Estimated by a model fitted to DFT

Task: estimate the ML-estimated HSE06 result for Lu on Hf's site next to Y on Hf's site in o-HfO2 (Pca21).
Answer: binding energy of the 0 complex 0.72 eV

Task: estimate the estimated HSE06 result for Sb substituting for C and the N interstitial on neighbouring sites in 4H-SiC.
Answer: charge-conserving binding energy for Sb_C(+1) + N_i(0) → Sb_C–N_i(+1) -0.25 eV